{"compound": "glassy BCN (atomic ratio B:C:N = 63:19:18, ρ = 1.539 g/cm³)", "method": "ML-r2SCAN+rVV10", "remark": "a learned potential made the glass", "formation energy [eV/atom]": -0.02}
{"compound": "melt-quenched amorphous CuBa (atomic ratio Cu:Ba = 89:11)", "method": "ML-DFT (r2SCAN)", "remark": "a learned potential made the glass", "formation energy [eV/atom]": 0.07}
{"compound": "glassy InSiSe (atomic ratio In:Si:Se = 18:30:52)", "method": "ML-r2SCAN+rVV10", "remark": "a learned potential made the glass", "formation energy [eV/atom]": -0.31}
{"compound": "glassy SbTeS (atomic ratio Sb:Te:S = 20:48:32)", "method": "ML-r2SCAN+rVV10", "remark": "a learned potential made the glass", "formation energy [eV/atom]": 0.00}
{"compound": "glassy GeSiTeS (atomic ratio Ge:Si:Te:S = 5:29:3:63)", "method": "ML-r2SCAN+rVV10", "remark": "a learned potential made the glass", "formation energy [eV/atom]": -0.54}
{"compound": "amorphous Al66Hf26Si8 oxynitride with 50% N", "method": "ML-r2SCAN+rVV10", "remark": "a learned potential made the glass", "formation energy [eV/atom]": -2.32}
{"compound": "melt-quenched amorphous TaTiNi (atomic ratio Ta:Ti:Ni = 44:42:14)", "method": "ML-DFT (r2SCAN)", "remark": "a learned potential made the glass", "formation energy [eV/atom]": 0.05}
{"compound": "amorphous Al48Ti31Nb21 oxide", "method": "ML-r2SCAN+rVV10", "remark": "a learned potential made the glass", "formation energy [eV/atom]": -3.15}
{"compound": "amorphous Ti48Ge12Se40", "method": "ML-r2SCAN+rVV10", "remark": "a learned potential made the glass", "formation energy [eV/atom]": -0.85}
{"compound": "glassy Ca–Ge–Ta–O (22.1 at.% Ca, 15.3 at.% Ge, 2.8 at.% Ta and 59.8 at.% O)", "method": "ML-r2SCAN+rVV10", "remark": "a learned potential made the glass", "formation energy [eV/atom]": -2.67}
{"compound": "glassy Zn–Ga–Al–O (25.7 at.% Zn, 9.9 at.% Ga, 9.5 at.% Al and 54.9 at.% O)", "method": "ML-r2SCAN+rVV10", "remark": "a learned potential made the glass", "formation energy [eV/atom]": -2.05}
{"compound": "glassy SiB0.289N1.342 (ρ = 2.603 g/cm³)", "method": "ML-r2SCAN+rVV10", "remark": "a learned potential made the glass", "formation energy [eV/atom]": -0.94}
{"compound": "melt-quenched amorphous FeCaBC (atomic ratio Fe:Ca:B:C = 47:14:34:5)", "method": "ML-DFT (r2SCAN)", "remark": "a learned potential made the glass", "formation energy [eV/atom]": 0.03}
{"compound": "glassy Ta–Al–Hf–O (20 at.% Ta, 10.1 at.% Al, 1.6 at.% Hf and 68.3 at.% O)", "method": "ML-r2SCAN+rVV10", "remark": "a learned potential made the glass", "formation energy [eV/atom]": -3.10}
{"compound": "glassy In–Sn–Ge–Zn–O (26.4 at.% In, 5 at.% Sn, 4.3 at.% Ge, 3.1 at.% Zn and 61.2 at.% O)", "method": "ML-r2SCAN+rVV10", "remark": "a learned potential made the glass", "formation energy [eV/atom]": -1.76}
{"compound": "glassy Sc–Si–O (19 at.% Sc, 17.5 at.% Si and 63.5 at.% O)", "method": "ML-r2SCAN+rVV10", "remark": "a learned potential made the glass", "formation energy [eV/atom]": -3.36}
{"compound": "glassy W–Ta–O (17 at.% W, 9.2 at.% Ta and 73.9 at.% O)", "method": "ML-r2SCAN+rVV10", "remark": "a learned potential made the glass", "formation energy [eV/atom]": -2.47}
{"compound": "amorphous Al91Hf5Si4 oxynitride with 91% N", "method": "ML-r2SCAN+rVV10", "remark": "a learned potential made the glass", "formation energy [eV/atom]": -1.51}
{"compound": "melt-quenched amorphous NiZn (atomic ratio Ni:Zn = 62:38)", "method": "ML-DFT (r2SCAN)", "remark": "a learned potential made the glass", "formation energy [eV/atom]": -0.06}
{"compound": "glassy B–Zn–O (38.1 at.% B, 2.4 at.% Zn and 59.5 at.% O)", "method": "ML-r2SCAN+rVV10", "remark": "a learned potential made the glass", "formation energy [eV/atom]": -2.52}
{"compound": "amorphous B60Ca35Co5 oxynitride with 60% N", "method": "ML-r2SCAN+rVV10", "remark": "a learned potential made the glass", "formation energy [eV/atom]": -1.83}
{"compound": "glassy SiN0.818 (ρ = 2.384 g/cm³)", "method": "ML-r2SCAN+rVV10", "remark": "a learned potential made the glass", "formation energy [eV/atom]": -0.68}
{"compound": "amorphous Ge62Sb9Se29", "method": "ML-r2SCAN+rVV10", "remark": "a learned potential made the glass", "formation energy [eV/atom]": 0.03}
{"compound": "glassy Hf–Nb–O (32.56 at.% Hf, 0.66 at.% Nb and 66.78 at.% O)", "method": "ML-r2SCAN+rVV10", "remark": "a learned potential made the glass", "formation energy [eV/atom]": -3.72}